interface between Pt₃Sn(111) and VSi-terminated V₃Si(001) by ML-r²SCAN+rVV10 (remark: this method failed a lab check) → work of separation 4.14 J/m²
a-Se₃₉Si₂₇Te₂₇Ge₇ by an ML model of a learned potential → density 3.70 g/cm³